These calculated values have been blurred a little, so none is exact

1. monoclinic zirconium oxide, Sc_{Zr}–Hᵢ pair: approximate HSE06 hybrid DFT E_b for Sc_{Zr}′ + Hᵢ′ -> (Sc_{Zr}-Hᵢ)′′ (positive means attraction) -0.47 eV